Surrogate-model predictions for known or invented materials (not simulated directly):

[ML-r²SCAN] O solute in Ti at 600 K: grain-boundary segregation free energy ΔG_seg = -0.09 eV
[ML-r²SCAN] tetragonal GeV3 (space group P42/n), (130) slab: work function = 4.10 eV
[ML-r²SCAN] Zn2Ge3O8 (space group I-4): α_V/3 at room temperature = 4.7 10⁻⁶/K
[ML-r2SCAN+U] triclinic MnO8Sb3 (space group P1): average electron effective mass = 2.44 m0
[ML-r2SCAN+rVV10] amorphous Hf78Si15Mg7 oxide (remark: a learned potential made the glass): ΔE_form = -3.57 eV per atom
[ML-HSE06+SOC] InAs/Cd0.5625Mg0.4375S0.25Se0.75 heterojunction, strained to CdSe0.6875Te0.3125 (001) (remark: this method failed a lab check): CBM of Cd0.5625Mg0.4375S0.25Se0.75 relative to InAs = 0.79 eV
[ML-r2SCAN and r2SCAN+rVV10] Sr3SSe2 (space group Cc): static dielectric constant κ = 9.9
[ML-r²SCAN] melt-quenched amorphous Si–Ta–La–O (13.5 at.% Si, 12.6 at.% Ta, 6.1 at.% La and 67.7 at.% O) (remark: a learned potential made the glass): energy of formation per atom = -3.10 eV per atom
[ML-r2SCAN+rVV10 with HSE06 band edges] 1T-TaSe2/1L BiOBr junction (remark: this method failed a lab check): Φ_Bn = 0.17 eV
[ML-r2SCAN+rVV10] Ce(111) on V-terminated 211 MAX-structured V2AlC(0001) (remark: this method failed a lab check): work of separation = 3.44 J m-2
[ML-r²SCAN] hexagonal AuCoEuZn (space group P63/mmc), (10-10) slab: work function = 3.28 eV
[ML-r²SCAN] monoclinic LaMoO5Rb (space group C2/m), (110) slab: γ_surf = 0.34 J m-2
[ML-r²SCAN] orthorhombic BiN50Ta29 (space group Amm2): hole effective mass m_p* = 1.79 m0
[ML-HSE06] rhombohedral F3Mg3O4P (space group R3): predicted band gap = 7.40 eV
[ML-r2SCAN+rVV10] tetragonal Nb3O16Tb4V (space group P-4): modulus of elasticity in shear = 57 GPa
[an ML model of a dielectric-dependent hybrid+SOC] Ba0.5Sr0.5Sn0.25Ge0.75O3/LaxBi1−xInO3 (x = 0.5) heterojunction, strained to SrHf0.75Sn0.25O3 (001) (remark: this method failed a lab check): CBM of La0.5Bi0.5InO3 relative to Ba0.5Sr0.5Sn0.25Ge0.75O3 = 2.77 eV
[ML-r2SCAN+rVV10] Os(10-10)/1L HfSe2 junction: unrelaxed work of adhesion = 1.38 J m-2
[ML-r2SCAN+rVV10] trigonal Br6DyMgRb (space group P-31c): average electron effective mass = 3.8 m0
[ML-RPBE] cubic silicon disulfide (space group Fd-3m), (100) slab: energy of sulfur adsorption with the revised Perdew–Burke–Ernzerhof (RPBE) functional = 0.65 eV
[ML-r²SCAN] TiPt8 on 6H-SiC(000-1): specific interface energy γ_i = 0.10 J m-2
[ML-HSE06] BaGdMnFeO6 (space group Pc): predicted band gap = 2.58 eV
[ML-r²SCAN] amorphous La64Ti25Sb11 oxide (remark: a learned potential made the glass): energy of formation per atom = -3.25 eV per atom
[ML-r²SCAN] Ge2Si4As (space group P-3m1): static dielectric constant κ = 11.9
[ML-r²SCAN] orthorhombic B4Co13Er4Pd3 (space group Amm2) (remark: 4f levels left out): predicted band gap = 0.00 eV